formula & theory & remark & VBO (first layer − the second layer) [eV] \\
\hline
interface of Al0.5625Ga0.4375P with Al0.75Ga0.25As0.875P0.125 on InP(001) & ML-HSE06 with spin–orbit coupling & this method failed a lab check & -0.08 \\
Al0.1875Ga0.8125As0.25Sb0.75/In0.5Al0.5As on AlAs(001) & ML-HSE06 with spin–orbit coupling & this method failed a lab check & 0.97 \\
interface of In0.625Al0.0625Ga0.3125P with gallium arsenide on GaP0.375Sb0.625(001) & ML-HSE06 with spin–orbit coupling & this method failed a lab check & -0.49 \\
In0.8125Ga0.1875As0.3125P0.6875/AlAs on InP(110) & ML-HSE06 with spin–orbit coupling & this method failed a lab check & 0.12 \\
In0.125Ga0.875As/Al0.1875Ga0.8125As on GaAs0.875Sb0.125(001) & ML-HSE06 with spin–orbit coupling & this method failed a lab check & 0.10 \\
interface of Mg0.125Cd0.1875Zn0.6875O with Al0.5Ga0.5N on GaN(10−10) & ML-HSE06 with spin–orbit coupling & this method failed a lab check & 0.33 \\
interface of indium phosphide with In0.1875Al0.8125As0.9375Sb0.0625 on GaAs(001) & ML-HSE06 with spin–orbit coupling & this method failed a lab check & -0.09 \\
interface of indium arsenide with MgSe0.9375Te0.0625 on GaAs(001) & ML-HSE06 with spin–orbit coupling & this method failed a lab check & 1.63 \\
interface of Zn0.5Cd0.5Se with In0.8125Ga0.1875As0.8125P0.1875 on GaSb(001) & ML-HSE06 with spin–orbit coupling & this method failed a lab check & -0.68 \\
interface of In0.25Ga0.75As0.4375P0.5625 with GaP0.6875Sb0.3125 on In0.525Ga0.475P(001) & ML-HSE06 with spin–orbit coupling & this method failed a lab check & -0.38 \\
interface of In0.4375Al0.5625As with gallium antimonide on InAs0.9375P0.0625(110) & ML-HSE06 with spin–orbit coupling & this method failed a lab check & -0.83 \\
interface of Al0.6875Ga0.3125N with zinc oxide on Mg0.0625Zn0.9375O(0001) & ML-HSE06 with spin–orbit coupling & this method failed a lab check & -0.32 \\
interface of InAs0.0625P0.9375 with In0.625Al0.375As0.5Sb0.5 on AlAs0.8125Sb0.1875(001) & ML-HSE06 with spin–orbit coupling & this method failed a lab check & -0.90 \\
interface of Zn0.875Mg0.125S with GaAs0.1875P0.8125 on GaAs(001) & ML-HSE06 with spin–orbit coupling & this method failed a lab check & -1.24 \\
AlAs0.0625Sb0.9375/Al0.875Ga0.125As0.1875Sb0.8125 on InAs(001) & ML-HSE06 with spin–orbit coupling & this method failed a lab check & 0.01 \\
interface of GaAs0.25P0.75 with Al0.0625Ga0.9375As0.75Sb0.25 on GaAs(001) & ML-HSE06 with spin–orbit coupling & this method failed a lab check & -0.55 \\
interface of ZnS0.5Te0.5 with aluminum arsenide on GaAs(001) & ML-HSE06 with spin–orbit coupling & this method failed a lab check & 0.10 \\
interface of In0.9375Ga0.0625As with AlAs0.375Sb0.625 on InAs(001) & ML-HSE06 with spin–orbit coupling & this method failed a lab check & -0.06 \\
interface of AlAs0.25P0.75 with In0.1875Ga0.8125As on GaAs(001) & ML-HSE06 with spin–orbit coupling & this method failed a lab check & -0.89 \\
interface of Si0.03125Ge0.96875 with GaAs0.375Sb0.625 on Si0.21875Ge0.78125(001) & ML-HSE06 with spin–orbit coupling & this method failed a lab check & -0.21 \\
interface of indium phosphide with In0.375Ga0.625As0.375P0.625 on InP(110) & ML-HSE06 with spin–orbit coupling & this method failed a lab check & -0.33 \\
Hg0.6875Zn0.1875Cd0.125Te/Hg0.3125Cd0.625Mg0.0625Te on Hg0.625Zn0.375Te(001) & ML-HSE06 with spin–orbit coupling & this method failed a lab check & 0.15 \\
interface of gallium arsenide with In0.375Al0.3125Ga0.3125As on GaAs(001) & ML-HSE06 with spin–orbit coupling & this method failed a lab check & 0.03 \\
interface of In0.5Ga0.5P with In0.125Al0.875As0.875P0.125 on GaAs0.75P0.25(001) & ML-HSE06 with spin–orbit coupling & this method failed a lab check & -0.01 \\